| Formula | Functional | Remark | Electron barrier from the first layer into the second [eV] |
|---|---|---|---|
| β-(AlxGa1−x)2O3 (x = 0.625)/β-Al0.5In0.25Ga1.25O3, coherently strained to (010)-oriented β-Al0.75In0.5Ga0.75O3 | an ML model of a dielectric-dependent hybrid with spin–orbit coupling | this method failed a lab check | -0.98 |
| β-(AlxGa1−x)2O3 (x = 0.375)/β-Al1.5In0.25Ga0.25O3, coherently strained to (010)-oriented β-Al1.5Ga0.5O3 | an ML model of a dielectric-dependent hybrid with spin–orbit coupling | this method failed a lab check | 0.12 |